ML estimates for materials that may not exist

We ran ML-DFT-r2SCAN on Ba3Al10ZrO20 in C2/m and found that its valence-band hole effective mass is 5 m0.
We ran ML-DFT-r2SCAN on Na6U5O23As2 in P2_1/c, no. 14 and found that its valence-band hole effective mass is 7 m0.
When Na3IBr2 in P-3m1, no. 164 is calculated with ML-r2SCAN+rVV10, the valence-band hole effective mass is 2.0 m0.
We ran ML-DFT-r2SCAN on Mg4Sb2O9 in P-1, no. 2 and found that its valence-band hole effective mass is 6 m0.
We ran ML-DFT-r2SCAN on XeTe4O4F20 in P-1 and found that its valence-band hole effective mass is 29 m0.
We ran ML-r2SCAN+rVV10 on OsTa3Rb2I4F17 in I4/mmm, no. 139 and found that its valence-band hole effective mass is 5 m0.
We ran ML-r2SCAN+U on Ho2TiPtO6 (holmium titanium platinum oxide) in P2_1/c, no. 14 and found that its valence-band hole effective mass is 2.5 m0.
When Ba3V2O6 (barium vanadium oxide) in P-1, no. 2 is calculated with ML-HSE06 with spin-orbit coupling where it matters, averaged at 300 K, over all directions, the avg. m_h* at the HSE06 level is 8 m0.
We ran ML-r2SCAN+U on ScFe7O12 (scandium iron oxide) in R3c, no. 161 and found that its valence-band hole effective mass is 2.2 m0.
When olivine ZnYb2S4 is calculated with ML-HSE06 + spin-orbit coupling, the valence-band hole effective mass is 1.3 m0.
We ran ML-DFT-r2SCAN on Ba3Y2MoO9 in Im-3 and found that its valence-band hole effective mass is 2.5 m0.
We ran ML-r2SCAN+U on CuZnMoO5 in C2/m and found that its valence-band hole effective mass is 7 m0.
When Rb2AlRhO4 (rubidium aluminum rhodium oxide) in C2/m, no. 12 is calculated with ML-DFT-r2SCAN, the valence-band hole effective mass is 5 m0.
We ran ML-r2SCAN+rVV10 on Na4SnBr6 (sodium tin bromide) in Cmc2_1, no. 36 and found that its valence-band hole effective mass is 2.3 m0.
We ran an ML model of a calculation of effective masses (r2SCAN on HSE06's structure, without spin-orbit coupling) on In7CsGe7C8N14 in P3m1, no. 156 and found that its average hole effective mass is 1.0 m0.
We ran ML-r2SCAN+U on Sr3CoRuO6 (strontium cobalt ruthenium oxide) in C2/c, no. 15 and found that its valence-band hole effective mass is 6 m0.
When CsCu2ZrCl8 in P1 is calculated with ML-r2SCAN+rVV10, the valence-band hole effective mass is 13 m0.
We ran ML-r2SCAN+U on VTiO3 (vanadium titanium oxide) in Cmcm, no. 63 and found that its valence-band hole effective mass is 6 m0.
When AlN3H9Cl3 in P-1, no. 2 is calculated with ML-r2SCAN+rVV10, the valence-band hole effective mass is 5 m0.
When C2H16B9Sb in P21 is calculated with ML-r2SCAN+rVV10, the valence-band hole effective mass is 6 m0.
We ran ML-r2SCAN+rVV10 on NpIn2I2Cl4 in C2/m, no. 12 and found that its valence-band hole effective mass is 1.6 m0.
We ran ML-DFT-r2SCAN on MgN2 (magnesium nitride) in C2/m, no. 12 and found that its valence-band hole effective mass is 1.3 m0.
When C8H18N2NiS2 in Pc is calculated with ML-r2SCAN+rVV10, the valence-band hole effective mass is 13 m0.
We ran ML-DFT-r2SCAN on Ho2GeO5 in P2_1/c, no. 14 and found that its valence-band hole effective mass is 4 m0.
When Ba2Cu2TeSeBr2 in P4mm is calculated with ML-DFT-r2SCAN, the valence-band hole effective mass is 1.0 m0.
We ran ML-r2SCAN+rVV10 on FrSmSe2 (francium samarium selenide) in R-3m, no. 166 and found that its valence-band hole effective mass is 0.8 m0.
We ran ML-r2SCAN+rVV10 on Ag2Cs5Sb2Br13 in I4_1/amd, no. 141 and found that its valence-band hole effective mass is 0.4 m0.
When ordered Ba0.25Ca0.75Zr0.5Ti0.5O3 in R3m, no. 160 is calculated with ML-DFT-r2SCAN, the valence-band hole effective mass is 2.2 m0.
When AlLiNa2Fr2H8 in I4/m, no. 87 is calculated with ML-DFT-r2SCAN, the valence-band hole effective mass is 1.6 m0.
When NaMg2Te2O7H in Pnma, no. 62 is calculated with ML-DFT-r2SCAN, the valence-band hole effective mass is 4 m0.
We ran ML-DFT-r2SCAN on CdS2O6F2 in Pm and found that its valence-band hole effective mass is 5 m0.
We ran ML-DFT-r2SCAN on MoTlHfRb2F13 in C2/m, no. 12 and found that its valence-band hole effective mass is 9 m0.